Formula & Space group & Method & Remark & Result \\
\hline
Cs3Ge4N3 & P42/mnm & ML-r²SCAN & - & static permittivity 11 \\
In$_{0.875}$Al$_{0.125}$As$_{0.0625}$P$_{0.9375}$–InP heterointerface on a (001) GaAs substrate & - & ML-HSE06 + SOC & this method failed a lab check & hole barrier from the first layer into the second -0.1 eV \\
MgCrInSe$_{2}$S$_{2}$ & P$\bar{1}$, no. 2 & ML-HSE06 & - & electronic permittivity 7.5 \\
Zr–As–Se glass (6 at.% Zr, 34 at.% As and 60 at.% Se) & - & ML-r²SCAN & a learned potential made the glass & static dielectric constant 12 \\